Formula & Space group & System & Method & Remark & Transition level above valence band (+1/0) [eV] \\
\hline
SrBeTe$_{2}$ (strontium beryllium telluride) & P3m1 & scandium replacing beryllium (Sc$_{Be}$) & ML-HSE06 hybrid DFT & further charges may be stable & 1.45 \\
AgAlO$_{2}$ (silver aluminum oxide) & R-3m & silicon replacing aluminum (Si$_{Al}$) & ML-r2SCAN with HSE06 band edges & further charges may be stable & 2.70 \\
MgTi$_{2}$O$_{5}$ (magnesium titanium oxide) & Cmcm & interstitial titanium (Ti$_{i}$) & ML-r2SCAN with HSE06 band edges & further charges may be stable & 4.27 \\
SrInO(BO$_{3}$) & Ccc2 & cerium replacing strontium (Ce$_{Sr}$) & ML-r2SCAN with HSE06 band edges & further charges may be stable & 4.32 \\